Predictions of a model fitted to DFT (not calculations)

Calculations on tetragonal Fe₃Zn₃AlBa₁₂ (P4₂/mnm, no. 136) with ML-r2SCAN yield a shear modulus G of 8 GPa.

With ML-r2SCAN, we obtain for tetragonal RhSmCa₂ (P4/nmm, no. 129) a shear modulus G of 17 GPa.